Approximate values from a learned model for real and hypothetical materials.

- tetragonal ZrCd2F8 (space group I-42m, #121), (1 1 0) facet, from the bulk band edges: ML-r2SCAN ionization energy 9.65 eV
- tetragonal AuLiCs2Cl6 (space group I4/mmm, #139), (1 0 0) facet, from the bulk band edges: ML-HSE06 ionization energy 7.34 eV
- monoclinic NaSbP2S6 (space group P2_1/c, #14), (1 2 0) facet, from the bulk band edges: ML-HSE06 ionization energy 6.57 eV
- tetragonal MgK2Br4 (space group I4/mmm, #139), (0 0 1) facet, from the bulk band edges: ML-HSE06 ionization energy 6.64 eV
- monoclinic Ag4CaBaO4 (space group C2, #5), (2 0 -1) facet, from the bulk band edges: ML-HSE06 ionization energy 4.84 eV
- SrAs2S4 (space group Cc), (31-1) surface, from the bulk band edges: ML-r2SCAN ionization energy 5.68 eV
- monoclinic Y3Ge2S8I (space group C2/c, #15), (0 0 1) facet, from the bulk band edges: ML-HSE06 ionization energy 7.04 eV
- rhombohedral IrSc6O12 (space group R-3, #148), (10-11) facet, from the bulk band edges: ML-r2SCAN ionization energy 6.65 eV